ML-r2SCAN+rVV10 shifted to the HSE06 gap gives K₄Tl₃Ga₄AgO₁₆ in P-1 an onset of direct absorption at 1 per μm of 2.36 eV.
ML-r2SCAN shifted to the HSE06 gap predicts that MgSrTeO₆ in P-31c has an onset of direct absorption at 1 per μm of 4.71 eV.